# Surrogate-model predictions (not calculations)

According to ML-r²SCAN+U, monoclinic Bi2Co3VTe3O18(102) [P21, #4] (from the bulk band edges) has an ionization potential of 6.77 eV.